# Output of a DFT surrogate for known or invented materials

ZnGa₄As₄S [R3m, no. 160], Be incorporated on the Ga sublattice (Be_Ga) by ML-DD-RSH-CAM (remark: further charges may be stable) -> transition level above valence band (+1/0) 0.01 eV
RbTbZnSe₃ [Cmcm, no. 63], Se-site vacancy (V_Se) by ML-HSE (remark: further charges may be stable; 4f levels left out) -> transition level above valence band (+1/0) 1.33 eV
GaAl₂Sb₃ [Cc, no. 9], Sb on the Al site (Sb_Al) by ML-r2SCAN+rVV10 with HSE06 band edges (remark: further charges may be stable) -> transition level above valence band (+1/0) 0.91 eV
InN [P42/mnm], interstitial N by ML-r2SCAN with HSE06 band edges (remark: further charges may be stable) -> transition level above valence band (+1/0) 0.79 eV
Li₂Mn₆H₃SO₁₇ [C2/c, no. 15], S on the Li site (S_Li) by ML-HSE (remark: further charges may be stable) -> transition level above valence band (+1/0) 2.08 eV
L-Mg₂NF, N on the F site (N_F) by ML-r2SCAN with HSE06 band edges (remark: further charges may be stable) -> transition level above valence band (+1/0) 0.56 eV
caesium thiocyanate [Pnma, no. 62], H interstitial (Hᵢ) by ML-r2SCAN+rVV10 with HSE06 band edges (remark: further charges may be stable) -> transition level above valence band (+1/0) 2.64 eV
CsSb(SO₄)₂ [P3̄, no. 147], O-site vacancy (V_O) by ML-DD-RSH-CAM (remark: further charges may be stable) -> transition level above valence band (+1/0) 2.49 eV
LiNdP4N8 [Pnma], N on P's site by ML-HSE (remark: further charges may be stable; 4f levels left out) -> transition level above valence band (+1/0) 1.54 eV
hafnium dioxide [P2₁/c, no. 14], Ti incorporated on the Hf sublattice (Ti_Hf) by ML-HSE (remark: further charges may be stable) -> transition level above valence band (+1/0) 0.35 eV
GeC [P63mc], C vacancy by ML-r²SCAN (remark: further charges may be stable) -> transition level above valence band (+1/0) 1.18 eV
BaNdAgSe3 [Cmcm], Nd vacancy by ML-HSE (remark: further charges may be stable; 4f levels left out) -> transition level above valence band (+1/0) 0.40 eV
CaVAsO₆ [P3̄1c, no. 163], vanadium self-interstitial by ML-HSE (remark: further charges may be stable) -> transition level above valence band (+1/0) 2.56 eV
As₆P₂Se₃S₉ [Cmc2₁, no. 36], Cl incorporated on the Se sublattice (Cl_Se) by ML-r2SCAN+rVV10 with HSE06 band edges (remark: further charges may be stable) -> transition level above valence band (+1/0) 1.21 eV
sperrylite (platinum diarsenide), Se incorporated on the As sublattice (Se_As) by ML-HSE (remark: further charges may be stable) -> transition level above valence band (+1/0) 0.57 eV
KCa₄(BO₃)₃ [Ama2, no. 40], N incorporated on the O sublattice (N_O) by ML-HSE (remark: further charges may be stable) -> transition level above valence band (+1/0) 0.56 eV
LuAgTe₂ [P2₁2₁2₁, no. 19], Ag self-interstitial (Agᵢ) by ML-DD-RSH-CAM (remark: further charges may be stable) -> transition level above valence band (+1/0) 1.54 eV
RbKV₂O₆ [C2/c, no. 15], Rb on the vanadium site (Rb_V) by ML-DD-RSH-CAM (remark: further charges may be stable) -> transition level above valence band (+1/0) 3.30 eV
Al2SbAs [I-42d], Si on Al's site by ML-r2SCAN+rVV10 with HSE06 band edges (remark: further charges may be stable) -> transition level above valence band (+1/0) 1.66 eV
Sr₃P₁₄ [P2₁/c, no. 14], S incorporated on the P sublattice (S_P) by ML-HSE (remark: further charges may be stable) -> transition level above valence band (+1/0) 1.62 eV
MgHf₂O₅ [Cmcm, no. 63], O-site vacancy (V_O) by ML-DD-RSH-CAM (remark: further charges may be stable) -> transition level above valence band (+1/0) 5.60 eV
Mg6Pd5O15 [C2], F on O's site by ML-r2SCAN with HSE06 band edges (remark: further charges may be stable) -> transition level above valence band (+1/0) 1.34 eV
BaCu₆Ge₂S₈ [Pbcm, no. 57], Fe incorporated on the Cu sublattice (Fe_Cu) by ML-HSE (remark: further charges may be stable) -> transition level above valence band (+1/0) 1.11 eV
KTbS₂ [R3̄m, no. 166], Tb self-interstitial (Tbᵢ) by ML-HSE (remark: further charges may be stable; 4f levels left out) -> transition level above valence band (+1/0) 3.04 eV